Estimated by a model fitted to DFT

ML-predicted HSE06 run on B1 MgO, Fe interstitial beside Sr replacing a Mg atom finished: binding energy (positive if they attract) (Sr_Mg(0) + Fe_i(0) → Sr_Mg–Fe_i(0)) = 0.23 eV
ML-predicted HSE06 run on silicon, nearest-neighbour configuration of an extra Co atom between lattice sites and Au on the Si sublattice finished: binding energy associated with Au_Si(0) + Co_i(+1) → Au_Si–Co_i(+1) = 0.65 eV
estimated HSE06 run on α-Al2O3, W at an Al site beside a S_O substitution finished: binding energy associated with S_O(+2) + W_Al(+3) → S_O–W_Al(+5) = -1.64 eV
surrogate HSE06 run on rutile GeO2 (P42/mnm), As_Ge-Zn_Ge pair finished: binding energy of the +1 complex = 0.36 eV
ML-predicted HSE06 run on bulk 2H-MoS2, C atom occupying a Mo site next to substitutional In on the Mo sublattice finished: binding energy (positive if they attract) (C_Mo(0) + In_Mo(-1) → C_Mo–In_Mo(-1)) = 0.65 eV
ML-predicted HSE06 run on 3C-SiC, complex of a single Al atom replacing Si and one Al atom in place of a host Si atom at nearest-neighbour separation finished: binding energy (positive if they attract) (Fermi level at mid-gap) = -0.52 eV
ML-predicted HSE06 run on Hf0.5Zr0.5O2 in hafnia's polar orthorhombic form, with Hf and Zr in alternate (001) planes, single As atom replacing O and interstitial K on neighbouring sites finished: binding energy for E_F pinned at the conduction band's bottom = 0.42 eV
ML-estimated HSE06 run on rutile TiO2, Hf occupying one Ti site paired with the Be_Ti substitutional defect at nearest-neighbour distance finished: fixed-charge binding energy (q = 0) = 0.15 eV
ML-HSE06 run on bixbyite In2O3, complex of fluorine on the oxygen site and an extra, interstitial oxygen atom finished: pair binding energy (F_O(+1) + O_i(0) → F_O–O_i(+1)) = 0.21 eV
ML-estimated HSE06 run on β-Si3N4, V_N defect with Be at an interstitial site as its nearest neighbour finished: binding energy of the pair in charge state +3 = -0.7 eV
surrogate HSE06 run on β-Ga2O3, single As atom replacing O and Be at a site normally held by Ga on neighbouring sites finished: binding energy (positive if they attract) (Fermi level at the conduction band's bottom) = -0.31 eV
ML-predicted HSE06 run on m-HfO2, O on the Hf sublattice directly beside Ni on the Hf sublattice finished: binding energy with the Fermi level at mid-gap = 0.67 eV
estimated HSE06 run on wurtzite AlN, V_Al-Co_i pair finished: binding energy (positive if they attract) (between neutral defects) = 6.88 eV
ML-HSE06 run on zinc-blende AlAs, Na interstitial next to C occupying one Al site finished: energy gain upon C_Al(-1) + Na_i(+1) → C_Al–Na_i(0) = 0.88 eV
ML-estimated HSE06 run on bixbyite Sc2O3, first-neighbour pair formed by Y occupying one Sc site and Ta substituting for Sc finished: binding energy (positive if they attract) (Ta_Sc(0) + Y_Sc(0) → Ta_Sc–Y_Sc(0)) = 0.21 eV
estimated HSE06 run on fluorite CaF2, nearest-neighbor pair of a missing F atom and a N atom occupying a F site finished: energy released by the reaction N_F(+3) + v_F(+1) → N_F–v_F(+4) = -1.17 eV
ML-HSE06 run on zinc-blende GaAs (F-43m), Al on Ga's site next to Cu on Ga's site finished: pair binding energy (Al_Ga(0) + Cu_Ga(-1) → Al_Ga–Cu_Ga(-1)) = 0.02 eV
ML-predicted HSE06 run on rutile SnO2, C occupying one O site and one H atom in an interstitial position on neighbouring sites finished: defect-pair binding energy for C_O(+4) + H_i(+1) → C_O–H_i(+5) = -1.11 eV
ML-HSE06 run on zinc-blende GaP (F-43m), interstitial Cr next to interstitial Li finished: binding energy (positive if they attract) (Cr_i(+1) + Li_i(+1) → Cr_i–Li_i(+2)) = -0.15 eV
ML-HSE06 run on SiGe, ordered as zinc blende (the real alloy is random), nearest-neighbour configuration of one Mg atom in place of a host Ge atom and the Ga-on-Ge substitution finished: binding energy (positive if they attract) (Fermi level at mid-gap) = -0.35 eV
estimated HSE06 run on α-quartz SiO2, Na on Si's site next to P on O's site finished: binding energy of the complex formed via Na_Si(+1) + P_O(+1) → Na_Si–P_O(+2) = 7.77 eV
surrogate HSE06 run on tetragonal SrTiO3, As on Ti's site next to Fe on Ti's site finished: defect-pair binding energy for As_Ti(-1) + Fe_Ti(-2) → As_Ti–Fe_Ti(-3) = -0.07 eV
surrogate HSE06 run on crystalline InGaZnO4, with Ga and Zn ordered in rows, La on Zn's site next to Nb on In's site finished: binding energy in the neutral charge state = -0.34 eV
estimated HSE06 run on diamond-cubic Ge (Fd-3m), nearest-neighbour configuration of Zn on the Ge sublattice and a single Li interstitial finished: binding energy with pair and constituents neutral = 1.46 eV